Estimated by a model fitted to DFT

ML-estimated r2SCAN+rVV10 predicts that P6/mmm MgB2(10-11) on F-43m AgI(111)B (remark: this method failed a lab check: work of separation) has a W_sep of 0.93 J/m2. ML-estimated r2SCAN+rVV10 gives FeSn(20-21)/YCu5(10-10) a W_sep of 2.31 J/m2. ML-estimated r2SCAN+rVV10 gives Al(110)/α-W(111) a W_sep of 4.77 J/m2. ML-estimated r2SCAN+rVV10 predicts that a film of Os(0001) on Co2Si-structured Ni2Si(100) (remark: this method has passed no lab check, and failed one on pairs that react) has a W_sep of 4.42 J/m2. ML-estimated r2SCAN+rVV10 predicts that Os(0001)/OsSi(100) (remark: this method failed a lab check: work of separation) has a W_sep of 5.08 J/m2. ML-estimated r2SCAN+rVV10 predicts that a film of AgMg(110) on O-terminated delafossite-structured PdCoO2(0001) (remark: this method has passed no lab check, and failed one on pairs that react) has a W_sep of 3.96 J/m2. ML-estimated r2SCAN+rVV10 gives Fd-3m YPt2(110) on R-3c Ni3C(10-14) a W_sep of 3.86 J/m2. ML-estimated r2SCAN+rVV10 predicts that α-W(111)/Nb4O5(201) has a W_sep of 2.76 J/m2. ML-estimated r2SCAN+rVV10 predicts that I4/mcm W2B(001) on Pnnm CrB4(101) has a W_sep of 5.7 J/m2. ML-estimated r2SCAN+rVV10 predicts that Cr(111)/Mg2PN3(100) (remark: this method failed a lab check: work of separation) has a W_sep of 2.25 J/m2. ML-estimated r2SCAN+rVV10 gives NiSi(001)/Ru5Si3(010) a W_sep of 4.17 J/m2. ML-estimated r2SCAN+rVV10 gives Ni3Si(100)/Pt(111) a W_sep of 4.95 J/m2. ML-estimated r2SCAN+rVV10 predicts that P-6m2 WC(11-20) on Cmcm ZrGe2(010) has a W_sep of 3.59 J/m2. ML-estimated r2SCAN+rVV10 gives OsSi(100)/MnF2(100) a W_sep of 1.16 J/m2. ML-estimated r2SCAN+rVV10 predicts that WN(10-10)/Mo2B(101) has a W_sep of 3.23 J/m2. ML-estimated r2SCAN+rVV10 gives Pnma SrNbO3(101) on Pm-3m ZrRh3(100) a W_sep of 3.36 J/m2. ML-estimated r2SCAN+rVV10 predicts that a film of Zr(0001) on scheelite-structured CaWO4(001) (remark: this method failed a lab check: a work of adhesion's change between two substrates) has a W_sep of 2.16 J/m2. ML-estimated r2SCAN+rVV10 predicts that Nb5Se4(110)/rhombohedral Al2O3(01-12) (remark: this method failed a lab check: work of separation) has a W_sep of 0.85 J/m2. ML-estimated r2SCAN+rVV10 predicts that MoSi2(110)/ScGe(010) has a W_sep of 2.69 J/m2. ML-estimated r2SCAN+rVV10 predicts that BaNb4O6(001)/SnSe(010) (Cmcm) (remark: this method failed a lab check: work of separation) has a W_sep of 1.07 J/m2. ML-estimated r2SCAN+rVV10 gives Mo5Si3(110)/SrMg(110) a W_sep of 2.16 J/m2. ML-estimated r2SCAN+rVV10 gives Ta2AlC(0001)/SbI3(10-11) (remark: this method failed a lab check: work of separation) a W_sep of 2.21 J/m2. ML-estimated r2SCAN+rVV10 gives Ag(100)/Ca(110) a W_sep of 1.58 J/m2. ML-estimated r2SCAN+rVV10 predicts that CuZn(110) on Mo2N(101) (anti-anatase structure) (remark: this method has passed no lab check, and failed one on pairs that react) has a W_sep of 2.69 J/m2.